Ba2Sr8InIr5Ru (P-1) | ML-r2SCAN | current spin polarization 0 %
orthorhombic P3Ni4Pd (Pmma) | ML-r2SCAN | current spin polarization 15 %
orthorhombic K4Nb8ZnCr2Cu (Fddd) | ML-r2SCAN+rVV10 | current spin polarization 0 %
LaZr12Al10Fe4Pd2 (P-1) | ML-r2SCAN | current spin polarization 10 %
Tl2Ir2O7 (Imma) | ML-r2SCAN | current spin polarization -32 %
tetragonal TiMnPt2 (P4/mmm) | ML-r2SCAN | current spin polarization -49 %
CaFeScO (P4/nmm) | ML-r2SCAN | current spin polarization -1 %
Ti2Mn5AlB2 (P4/mbm) | ML-r2SCAN | current spin polarization 33 %